According to ML-r2SCAN+rVV10, the (100) surface of Se3 Sr1 Zr1 (space group Pnma) has an E_vac − E_VBM of 5.9 eV. At the ML-r2SCAN with HSE06 band edges level, a MgAu contact on BAs(001) (remark: this method failed a lab check) shows an n-type Schottky barrier of 1.4 eV. According to ML-HSE06+D3, Mn1 S2 Se2 Zr1 (space group P6₃22) (remark: without LO-TO splitting) has a highest Γ-point phonon frequency of 349 1/cm. At the ML-r2SCAN+rVV10 level, the MoSi₂(110)–monolayer WS₂ interface shows an unrelaxed interfacial cleavage energy of 0.7 J/m^2. According to ML-r²SCAN, the (100) surface of Pd1 Si64 (space group P4̄3m) (from the bulk band edges) has an E_vac − E_VBM of 4.9 eV. According to ML-r²SCAN, the (105) surface of YZrFe (space group I4/mmm) has an O adsorption energy (r2SCAN) of -3.4 eV. According to ML-r2SCAN+rVV10 with HSE06 band edges, P213 FeSi(100) on P63mc CdSe(10-10) has a ΔE_v (FeSi relative to CdSe) of 0.5 eV. According to ML-r2SCAN+rVV10 with HSE06 band edges, cubic V₃Si(100) on a cubic InP(110) substrate, coincidence cell 3 (remark: this method failed a lab check) has an n-type Schottky barrier of 0.4 eV. At the ML-r²SCAN level, N1 Na1 O1 (space group P2₁/c) shows an ion-clamped dielectric constant (r²SCAN) of 2.5. According to ML-r²SCAN, the (031) surface of Ra2LaF7 (space group Immm) has a specific surface energy of 0.4 J/m^2. At the ML-r2SCAN+rVV10 with HSE06 band edges level, Li on Cd's site in Cd2SnSiSb4 (space group I-4) (remark: further charges may be stable) shows an acceptor ionization energy (0/-1) of 0.0 eV. According to ML-r²SCAN, the (116) surface of Ni1 Sb2 Y2 (space group P4̄m2) has a specific surface energy of 1.0 J/m^2. At the ML model of the study of a defect (r2SCAN, against HSE06's band edges) level, a Pd dopant on a Ga site in Ca5 Ga6 O14 (space group Cmc2₁) (remark: further charges may be stable) shows a defect formation energy (DFE) with E_F at the center of the band gap, under defect-favoring growth conditions of 2.1 eV. At the ML-HSE06 level, Al1 Ge1 Na1 O4 (space group I4̄) shows an estimated energy band gap of 6.0 eV. At the ML-r2SCAN+rVV10 with HSE06 band edges level, tetragonal Mo₅Si₃(110) on an InSe(0001) [P6̄m2] substrate (remark: this method failed a lab check) shows an n-type Schottky barrier of 0.3 eV. According to ML-r2SCAN+rVV10 with HSE06 band edges, a Se vacancy in Mo1 Po1 Se4 (space group P6̄m2) (remark: further charges may be stable) has an acceptor ionization energy (0/-1) of 0.5 eV. At the ML-r2SCAN+rVV10 level, a-Ge–P–Te–Se (19 at.% Ge, 17 at.% P, 42 at.% Te and 22 at.% Se) (remark: a learned potential made the glass) shows a formation energy E_f of 0.0 eV/atom. According to ML-r²SCAN, Ga2 Sn1 Tc1 (space group Fm3̄m) has a shear modulus of 28 GPa. At the ML-HSE06 level, an Ir vacancy in As1 H1 Ir2 Ti2 (space group P2₁2₁2₁) (remark: further charges may be stable) shows an acceptor ionization energy (0/-1) of 0.9 eV. According to ML-r2SCAN+rVV10 with HSE06 band edges, rhombohedral Bi(011̄2) on an orthorhombic NdScO₃(001) substrate (remark: this method failed a lab check; 4f levels left out) has an n-type Schottky barrier of 3.3 eV. At the ML-r2SCAN+rVV10 level, amorphous tin magnesium gallium oxide (Mg/(Sn+Mg+Ga) = 0.22, Ga/(Sn+Mg+Ga) = 0.03) (remark: a learned potential made the glass) shows a Young's modulus (Y) of 129 GPa. At the ML-r2SCAN+rVV10 level, amorphous gallium tin boron zirconium oxide (Sn/(Ga+Sn+B+Zr) = 0.24, B/(Ga+Sn+B+Zr) = 0.23, Zr/(Ga+Sn+B+Zr) = 0.14) (remark: a learned potential made the glass) shows a Young's modulus (Y) of 111 GPa. According to ML-HSE06, a Nb dopant on a W site in Mg1 N2 W1 (space group P6₃/mmc) (remark: further charges may be stable) has an acceptor ionization energy (0/-1) of 0.0 eV. At the ML-r2SCAN+rVV10 level, the TaAsS₃ homobilayer (remark: this method failed a lab check) shows a separation work of 0.30 J/m^2.